Estimates for ideal, clean interfaces

{"compound": "As₂SO₆ (001) with a barium nickelate (101̄0) overlayer", "method": "ML-predicted r2SCAN+rVV10", "work of separation [J/m²]": 0.56}
{"compound": "interface between yttrium (0001) and baddeleyite-structured zirconia (111)", "method": "ML-predicted r2SCAN+rVV10", "remark": "this method failed a lab check: a work of adhesion's change between two substrates", "work of separation [J/m²]": 1.93}
{"compound": "Sc(0001) on MoN(0001) (δ-MoN structure)", "method": "ML-predicted r2SCAN+rVV10", "remark": "this method has passed no lab check, and failed one on pairs that react", "work of separation [J/m²]": 5.32}
{"compound": "P-4m2 HgCdTe2(001) [zincblende (100)] on Fm-3m KH(100)", "method": "ML-predicted r2SCAN+rVV10", "work of separation [J/m²]": 0.45}
{"compound": "Ba₃As₂O₈ (0001) with a cuprous oxide (111) overlayer", "method": "ML-predicted r2SCAN+rVV10", "work of separation [J/m²]": 0.58}
{"compound": "Co₂FeAl (110) with a PrHg (100) overlayer", "method": "ML-predicted r2SCAN+rVV10", "work of separation [J/m²]": 3.08}
{"compound": "platinum (110) with a vanadium aluminum carbide (0001) overlayer", "method": "ML-predicted r2SCAN+rVV10", "work of separation [J/m²]": 5.8}
{"compound": "AlInP₂ (100) [zincblende (110)] with a RuIn₃ (101) overlayer", "method": "ML-predicted r2SCAN+rVV10", "work of separation [J/m²]": 1.56}
{"compound": "Ti₃AlN (110) with a rhodium silicide (110) overlayer", "method": "ML-predicted r2SCAN+rVV10", "work of separation [J/m²]": 4.41}
{"compound": "potassium iodide (100) with a gallium arsenate (011̄2) overlayer", "method": "ML-predicted r2SCAN+rVV10", "work of separation [J/m²]": 0.36}
{"compound": "YNiSb (100) with a Ta₅B₆ (010) overlayer", "method": "ML-predicted r2SCAN+rVV10", "remark": "this method failed a lab check: work of separation", "work of separation [J/m²]": 3.06}
{"compound": "dizirconium silicide (001) with a HoRh (110) overlayer", "method": "ML-predicted r2SCAN+rVV10", "work of separation [J/m²]": 3.24}
{"compound": "ditantalum nitride (0001) with a LaMg₃ (111) overlayer", "method": "ML-predicted r2SCAN+rVV10", "work of separation [J/m²]": 3.13}
{"compound": "potassium oxide (111) with an indium (101) overlayer", "method": "ML-predicted r2SCAN+rVV10", "remark": "this method failed a lab check: work of separation", "work of separation [J/m²]": 0.4}
{"compound": "palladium sulfide (110) with a barium hydride (011) overlayer", "method": "ML-predicted r2SCAN+rVV10", "work of separation [J/m²]": 1.7}
{"compound": "aluminum tetraoxycarbide (110) with a barium aluminate (0001) overlayer", "method": "ML-predicted r2SCAN+rVV10", "work of separation [J/m²]": 1.85}
{"compound": "calcium fluoride (111) with a nickel titanate (0001) overlayer", "method": "ML-predicted r2SCAN+rVV10", "work of separation [J/m²]": 0.78}
{"compound": "P4/mmm CoPt(101) on Fm-3m LiBr(110)", "method": "ML-predicted r2SCAN+rVV10", "remark": "this method failed a lab check: work of separation", "work of separation [J/m²]": 0.66}
{"compound": "thorium dioxide (111) with a cubic zinc sulfide (111)A overlayer", "method": "ML-predicted r2SCAN+rVV10", "work of separation [J/m²]": 0.72}
{"compound": "Fd-3m Bi2Ir2O7(111) on P4/nmm LaOF(101)", "method": "ML-predicted r2SCAN+rVV10", "remark": "this method failed a lab check: work of separation", "work of separation [J/m²]": 0.99}
{"compound": "6H silicon carbide (0001)B with a sodium (111) overlayer", "method": "ML-predicted r2SCAN+rVV10", "remark": "this method failed a lab check: work of separation", "work of separation [J/m²]": 2.3}
{"compound": "CuAu₃ (111) with a titanium trialuminide (112) overlayer", "method": "ML-predicted r2SCAN+rVV10", "work of separation [J/m²]": 3.13}
{"compound": "RbLuSe₂ (101̄4) with a Sc₅Ge₃ (101̄0) overlayer", "method": "ML-predicted r2SCAN+rVV10", "remark": "this method failed a lab check: work of separation", "work of separation [J/m²]": 1.03}
{"compound": "Pm-3m Ti3InN(110) on Fm-3m ScB12(110)", "method": "ML-predicted r2SCAN+rVV10", "work of separation [J/m²]": 5.66}